crystal, symmetry, case, theory, remark, result
rhombohedral CuGe2Sb2, R-3m, "single Cu ↔ Ge site swap, charge: 0", ML-r²SCAN+rVV10, -, formation energy of a pair of neighbouring anti-site defects 0.79 eV
PtPb2F8, I422, at 300 K, ML-r2SCAN, -, phonon thermal conductivity of the isotopically pure crystal 0.85 W/m-K
monoclinic Na2LaScS4, P2/m, -, ML-r2SCAN, -, average electron effective mass 0.81 m_e
tetragonal NpCr3, I41md, -, ML-r2SCAN, -, room-temperature resistivity 90 micro-ohm cm
Ti6VMn2, C2/m, -, ML-r2SCAN, -, plasma frequency 2.77 eV
orthorhombic KAgNpS3, Cmcm, -, ML-r2SCAN, -, average electron effective mass 5.0 m_e
trigonal Ba3SnGe2O8, P-3m1, -, ML-r2SCAN, -, effective mass of holes 1.76 m_e
trigonal AgScP2S6, P-31c, N_S, ML-HSE06, further charges may be stable, (-/0) thermodynamic transition level above the valence band edge 0.59 eV